Estimates, from a fitted model

# ML-estimated fusion temperature [kelvins]; ML-estimated highest phonon frequency [cm⁻¹]; ML-estimated bulk modulus [gigapascals]; ML-estimated coefficient of thermal conductivity [W/mK]
Hf5Pb3 | 1856 175 103 5.1
Be$_3$As$_2$ | 1766 602 83 16.2
Al$_3$P | 1086 416 70 19.8
SrICl | 975 187 30.7 0.84
La$_2$ScF$_9$ | 1376 528 83 2.60
Al13Fe3 | 1204 422 113 9.8
Si$_3$HoPt$_2$ | 1833 422 165 11.8
Cs$_{0.7}$Rb$_{0.3}$Cl | 887 126 17.8 0.73
Ta$_7$Fe | 2384 220 213 17.6
Ca$_3$Al$_2$ | 1054 278 36.6 7.9
Ca$_{0.88}$Sr$_{0.12}$F$_2$ | 1531 378 81 4.85
S$_3$P$_2$ | 576 557 13.7 2.91
P4/mnc Tl2SBr6 | 626 315 18.7 0.52
RbGe$_2$Cl$_5$ | 442 313 13.0 0.63
NdTbO$_3$ | 2445 589 150 2.02
KGeNbS$_5$ (P$\bar{1}$, triclinic) | 1057 479 24.4 1.24
BrCl$_5$ | 189 485 6.7 0.97
Cu$_5$Ga$_3$ | 845 256 118 81
SOF$_2$ (Pca2$_1$, orthorhombic) | 159 1200 5.9 1.45
BaAl$_2$S$_4$ (P2$_1$/c, monoclinic) | 1571 529 36.7 1.76
CuLa | 972 126 47.5 20.1
Ti$_{11}$Ga$_{10}$ | 1708 285 118 25.5
SrSnSe$_2$ | 1306 159 42.6 0.95
FeAu$_2$N$_3$ | 1074 803 111 10.9
SbPbS$_3$ | 913 335 33.4 0.77
Mn$_8$Ni$_3$Ge$_4$O$_{21}$ | 1714 764 159 3.63
I4/mcm In2Pd | 978 175 93 63
Ti$_2$Al$_2$O$_7$ | 1810 915 155 4.48
Zn$_2$Ge$_5$O$_{12}$ | 1447 952 112 4.92
Cs2HgGeI4Cl4 | 591 328 12.3 0.273
GdAl3 | 1656 325 73 25.6
Mn$_2$Hg (I4/mmm, tetragonal) | 1256 234 82 16.3